Note: every value here is a machine-learned estimate of the named method's result; none was calculated or measured. Some random noise has been added.

Our estimated HSE06 estimate of the defect-pair binding energy (all species neutral, positive for attraction) for the N_i defect with Se on the O sublattice as its nearest neighbour in polar orthorhombic HfO2 is about 0.7 eV.
If estimated HSE06 is used for one Li atom in place of a host Si atom and substitutional Sc on the Si site side by side in SiGe, ordered as zinc blende (the real alloy is random) (remark: all defects neutral), the resulting pair binding energy is 2.0 eV.
The estimated HSE06 result for the association energy (energy released on pairing, with all species neutral) of the nearest-neighbour pair of interstitial Ag and Co occupying one Ge site in SiGe is about 1.55 eV.
The estimated HSE06 data give the neutral binding energy (referenced to the two isolated neutral defects, positive if pairing is favoured) for a defect pair in SiGe (F-43m) with one Li atom in an interstitial position next to Sr occupying one Si site as 1.7 eV.
As for a substitutional Cr atom in the first coordination shell of the Co-on-C substitution in diamond, the neutral-state binding energy with estimated HSE06 comes out at 1.2 eV.
